crystal, functional, remark, work of separation [J/m²]
P4/mmm TaRu(101) on P-4m2 AlInAs2(112) [zincblende (110)], ML-r2SCAN+rVV10, this method failed a lab check, 2.4
"film of Cu(111) on BeSe(111)A, lattice match 3", ML-r2SCAN+rVV10, this method failed a lab check, 1.1
film of CoSi₂(111) on ZnSnAs₂(101), ML-r2SCAN+rVV10, this method failed a lab check, 1.4
film of CsBr(110) on AgGaTe₂(101), ML-r2SCAN+rVV10, this method failed a lab check, 0.3
film of Sc₂Te₃(001) on Pd₅B₂(100), ML-r2SCAN+rVV10, this method failed a lab check, 1.6
film of K₂HgO₂(001) on SrGa₂Te₄(010), ML-r2SCAN+rVV10, this method failed a lab check, 0.5
film of Nb₃Au(100) on CrB₄(001), ML-r2SCAN+rVV10, this method failed a lab check, 4.8
film of MgF₂(100) on Sr₃V₂O₈(0001), ML-r2SCAN+rVV10, this method failed a lab check, 0.4
P4/nmm SrTiN2(001) on P4/nmm LaSF(001), ML-r2SCAN+rVV10, this method failed a lab check, 0.6
film of Ag(111) on ScAlN₂(010) [wurtzite (10-10)], ML-r2SCAN+rVV10, this method failed a lab check, 1.4
film of CaPtF₆(01-12) on ScAlO₃(100), ML-r2SCAN+rVV10, this method failed a lab check, 1.1
film of Ba₃P₁₄(011) on rhombohedral Al₂O₃(01-12), ML-r2SCAN+rVV10, this method failed a lab check, 0.5
C2/m Lu2Si2O7(010) on F-43m InSb(110), ML-r2SCAN+rVV10, this method failed a lab check, 0.6
Fm-3m ScS(100) on Pnma SrH2(001), ML-r2SCAN+rVV10, this method failed a lab check, 0.7
"film of SnF₃(100) on NaLuS₂(0001), lattice match 4", ML-r2SCAN+rVV10, this method failed a lab check, 0.6
film of SnF₄(001) on InSbS₃(001), ML-r2SCAN+rVV10, this method failed a lab check, 0.2
film of TiSi₂(010) (Cmcm) on TaN(10-11) (P-6m2), ML-r2SCAN+rVV10, this method failed a lab check, 4.4
film of monoclinic MoTe₂(001) on BeSe(110), ML-r2SCAN+rVV10, this method failed a lab check, 0.2
"film of NiSi(111) on Zn₂Si(011) (Pnma), lattice match 2", ML-r2SCAN+rVV10, this method failed a lab check, 2.4
film of CdTe(110) on BaS(100), ML-r2SCAN+rVV10, this method failed a lab check, 0.3
film of As₂Te₃(100) on trigonal La₂O₃(0001), ML-r2SCAN+rVV10, this method failed a lab check, 0.3
film of NbSb₂(20-1) on ZnIn₂Se₄(100), ML-r2SCAN+rVV10, this method failed a lab check, 0.6
film of AlGaAs₂(100) [zincblende (110)] on In₂Si₂O₇(010), ML-r2SCAN+rVV10, this method failed a lab check, 1.8
Fddd TiSi2(111) on I-42d CuInSe2(110), ML-r2SCAN+rVV10, this method failed a lab check, 0.9